Estimated by a model fitted to DFT

Compound & Space group & System & Method & Result \\
\hline
ZnSe & F-43m & migration of interstitial Hf, zinc-blende, charge +3 & surrogate HSE06 & kinetic barrier to long-range diffusion 1.51 eV \\
ZnTe & F-43m & diffusing S interstitials in charge state +2, zinc-blende & ML-predicted HSE06 & migration energy 0.77 eV \\
SnO & - & 0 state of Pd_i, tetragonal & ML-predicted r2SCAN & energy barrier for diffusion (excluding formation) 0.7 eV \\
CaF2 & Fm-3m & I in interstitial configuration, q = -1, fluorite-type & ML-predicted HSE06 & long-range migration barrier 0.88 eV \\
GeO2 & P42/mnm & interstitial In atom in charge state +3, rutile & surrogate r2SCAN & rate-limiting migration barrier 0.58 eV \\
HfO2 & Pca21 & interstitial Pd [+2], polar orthorhombic & ML-HSE06 & rate-limiting migration barrier 2.67 eV \\
GaN & - & H(i), q = -1, wurtzite & ML-r2SCAN & migration energy 1.7 eV \\
Sc2O3 & Ia-3 & Ta migration by the interstitial mechanism, bixbyite, charge +3 & ML-predicted r2SCAN & migration enthalpy 2.32 eV \\
SrTiO3 & I4/mcm & F migration by the vacancy mechanism, tetragonal, on O's site, paired with a vacancy of O, charge +1 & ML-predicted r2SCAN & diffusion barrier 1.9 eV \\
MoS2 & P63/mmc & migration of interstitial I, bulk 2H, charge -1 & surrogate r2SCAN & migration barrier 1.05 eV \\
YOF & - & interstitial Cd atoms [+2], rhombohedral & ML-estimated HSE06 & long-range migration barrier 1.52 eV \\
YF3 & Pnma & Co interstitial in the +3 charge state, orthorhombic & ML-predicted r2SCAN & migration enthalpy 2.1 eV \\
GaP & F-43m & migration of interstitial Mo, zinc-blende, charge +2 & ML-predicted r2SCAN & diffusion barrier 1.35 eV \\
C & Fd-3m & Hf in interstitial configuration with charge +2, diamond-cubic & ML-predicted HSE06 & energy barrier for diffusion (excluding formation) 2.85 eV \\
C54 TiSi2 & - & Ca substituting Ti and migrating via a Ti vacancy & ML-predicted r2SCAN & migration barrier 3.74 eV \\
Ge & Fd-3m & migration of interstitial Cl, diamond-cubic, charge -1 & surrogate HSE06 & migration enthalpy 1.24 eV \\
TaC & Fm-3m & vacancy-mediated silicon diffusion, rock-salt, on C's site, paired with a vacancy of C & ML-r2SCAN & migration barrier 4.24 eV \\
SiC & P63mc & migration of interstitial I, 4H, charge -1 & ML-estimated r2SCAN & rate-limiting migration barrier 1.34 eV \\
Ga2O3 & C2/m & P interstitial in the +1 charge state, β-phase & estimated r2SCAN & activation energy for migration 1.02 eV \\
Cu2O & Pn-3m & interstitial Al in charge state +3, cuprite & surrogate HSE06 & migration barrier 0.77 eV \\
TaN & P-6m2 & vacancy-mediated Ni diffusion, WC-type, on N's site, paired with a vacancy of N & surrogate r2SCAN & migration barrier 4.82 eV \\
BAs & - & Lu on the B site paired with a B vacancy with charge -3, zinc-blende & surrogate r2SCAN & migration energy 3.87 eV \\
LaAlO3 & R-3c & interstitial Cr diffusion, rhombohedral, charge +3 & estimated r2SCAN & long-range migration barrier 2.13 eV \\
BN & F-43m & Be migration by the interstitial mechanism, zinc-blende, charge +2 & surrogate r2SCAN & migration barrier 1.19 eV \\